Machine-learning estimates, not calculations

At the surrogate r2SCAN+rVV10 level, TiAl(101) on Mo2C(110) (ζ-Fe2N structure) (remark: this method has passed no lab check, and failed one on pairs that react) shows a work of separation (WoS) of 3.87 J/m².
At the surrogate r2SCAN+rVV10 level, P63/mmc Nb2AlC(0001) on P63/mmc LiO(0001) (remark: this method failed a lab check: work of separation) shows a work of interfacial separation of 9.42 J/m².
According to surrogate r2SCAN+rVV10, the orthorhombic ZrSi(010)/cubic Cu₃Au(111) interface has a work of interfacial separation of 2.83 J/m².
According to surrogate r2SCAN+rVV10, the bcc Mo(100)/rutile RuO₂(110) interface has a work of interfacial separation of 5.03 J/m².
According to surrogate r2SCAN+rVV10, the Td-WTe₂(001)/orthorhombic ZnGeN₂(100) interface (remark: this method failed a lab check: work of separation) has a work of interfacial separation of 0.46 J/m².
According to surrogate r2SCAN+rVV10, Fm-3m ScSb(100) on P4/mbm YB4(100) has a work of interfacial separation of 1.46 J/m².
At the surrogate r2SCAN+rVV10 level, HfC(110) with an Ir(111) overlayer (remark: this method has passed no lab check, and failed one on pairs that react) shows a work of separation (WoS) of 4.98 J/m².
According to surrogate r2SCAN+rVV10, the orthorhombic BaBr₂(001)/tetragonal La₂O₂Te(102) interface has a work of interfacial separation of 0.49 J/m².